Estimates, from a fitted model

Columns: ML-estimated θ_D [K]; ML-estimated volume per atom [Å³]; ML-estimated shear modulus [GPa]
CdCo2Ge2: 360, 14.83, 64
ZnCu2As2: 248, 16.54, 27.7
Co2Se0.02Si0.98O4: 547, 10.58, 62
KV3O8: 380, 13.60, 27.3
PdCo3: 397, 12.14, 73
monoclinic ZnTi4C5P3 (P2_1/c): 587, 12.17, 87
Sr2CuTe0.63W0.37O6: 398, 12.48, 57
LiMoO3: 544, 10.42, 66
cubic ScGeRu2 (Fm-3m): 442, 14.59, 110
NaOs2O6: 352, 12.41, 73
Sc3Ga5O12: 632, 10.70, 92
CrCuHgSe3: 184, 21.2, 24.2
MnAs2: 352, 17.56, 53
tetragonal Ru5Ge3 (I4/mcm): 354, 14.00, 83
CaCo1.86O0.02As1.98: 276, 16.40, 46.0
Dy2Mn4O17Sr6: 469, 12.59, 80
Ni4SnPt: 313, 12.85, 66
SmSb0.54Te1.46: 217, 29.7, 31.5
Na3H7S6O23: 336, 12.04, 12.1
Y2MgGa2: 322, 23.3, 41.0
GaBi3Te6: 152, 32.2, 16.6
Ca0.1Nd0.9Pd3P: 246, 17.11, 44.5
Cu0.9Fe0.1: 333, 11.94, 50
TiC2: 858, 9.55, 134
SmOs4Ge12: 336, 17.00, 69
Se2SrGe: 223, 27.4, 19.7
Pr(Sb3Pd)4: 213, 24.6, 32.1
V0.78Pt0.22: 417, 13.99, 100
Sr2LiTlGe2: 235, 25.7, 29.2
Ag2HgF4: 144, 15.22, 9.0
VGaPd2: 241, 14.37, 42.1